| Compound | Symmetry | System | Functional | Remark | Result |
|---|---|---|---|---|---|
| monoclinic BiScS$_{3}$ | P2$_{1}$/m | Bi-site Pb | ML-r2SCAN+rVV10 with HSE06 band edges | further charges may be stable | (-1/0) charge transition level above the VBM 0.22 eV |
| Sr2Pd4AuSn3 | C2 | - | ML-r2SCAN meta-GGA | - | plasma frequency ω$_{p}$ 4.19 eV |
| orthorhombic Y$_{2}$W$_{2}$O$_{9}$ | Pbcn | (010) slab | ML-r2SCAN meta-GGA | - | specific surface energy 0.67 J/m² |
| ZrMo$_{2}$(111) (Fd-3m)/gallium phosphide (110) (F-43m) interface | - | - | ML-r2SCAN+rVV10 | this method failed a lab check | separation work 3.38 J/m² |